Estimates, from a fitted model

Columns: ML-estimated Debye temperature [K]; ML-estimated formation enthalpy [eV/atom]; ML-estimated average atomic volume [Å³]
Co<sub>0.072</sub>Ir<sub>0.58</sub>Rh<sub>0.288</sub>Se<sub>2</sub>: 239 -0.43 18.90
NbPd2Ge: 189 -0.49 15.23
ZrIrBi: 253 -0.81 21.6
EuIr<sub>2</sub>Ge<sub>2</sub>: 228 -0.76 18.23
OMnGe: 361 -1.22 14.36
Ta<sub>0.96</sub>Pt<sub>0.04</sub>Te<sub>3</sub>Fe<sub>1.23</sub>: 180 -0.32 24.1
LaIn<sub>2</sub>Ir<sub>3</sub>: 263 -0.48 19.62
Ta<sub>7</sub>O<sub>18</sub>: 404 -3.05 11.98
Pb<sub>1.16</sub>Bi<sub>0.84</sub>Pd: 150 -0.24 24.0
EuCu0.1Si2Pd1.9: 271 -0.83 17.62
CoZn<sub>2</sub>In (I-4m2, #119): 295 -0.09 15.20
RbSrAs: 176 -0.92 36.8
NbTaTiNiHf: 263 -0.23 17.08
Pt<sub>0.51</sub>Ru<sub>0.49</sub> (Fm-3m, #225): 383 0.02 14.30
Ta<sub>4</sub>O<sub>5</sub>: 422 -2.33 11.66
Mo5Si0.61P2.39: 439 -0.49 14.10
ScPPt: 337 -1.32 15.72
NdSc<sub>0.891</sub>Tm<sub>0.009</sub>Ge: 297 -0.86 24.3
YbFeAs: 251 -0.82 17.80
Ni<sub>2</sub>Fe<sub>2</sub>Be<sub>3</sub>Pd: 445 -0.28 10.35
CaCr<sub>2</sub>S<sub>4</sub>: 363 -1.31 18.91
Sr3ZnPtS6: 281 -1.57 22.8
LaGa<sub>3</sub>: 287 -0.59 21.6
Yb5In17Fe4Ge6: 208 -0.33 21.4